{"formula": "cubic Si(111) with a hexagonal ZnO(10-10) overlayer", "xc": "ML-r²SCAN+rVV10 with HSE06 band edges", "valence offset (film less substrate) [eV]": -2.17}
{"formula": "PdSeO4 (palladium selenate)", "sg": "P-1", "xc": "ML-r²SCAN and HSE06", "static dielectric constant": 5.34}